Machine-learning estimates, not calculations

{"formula": "4H-SiC", "case": "C_Si substitutional defect next to the Ti_Si substitutional defect", "xc": "ML-HSE06", "binding energy with pair and constituents neutral [eV]": 0.07}